Estimates, from a fitted model

compound | ML-estimated Debye temperature [K]
Sb2 Si1 Ta4: 274
Ga2 Pt5 Y1 (I4/mmm, No. 139): 258
Al2 Ho1 V1: 398
B2 Ge1 Mo5: 484
K₀.₄₇₅Rb₀.₄₇₅Ni₁.₈₆Se₂: 188
C1 Ge1 W2 (P6₃/mmc, No. 194): 361
P1 Pd1 Sb1 (F4̄3m, No. 216): 309
Cr6 Ge6 Hf1: 471
P1 Pd1 Tm1: 289
Ag2 Be1 Ge1 Te4: 187
Ni1 Si1 Tm1: 338
O3 Y1: 458
CaSb₁.₉S₀.₁: 225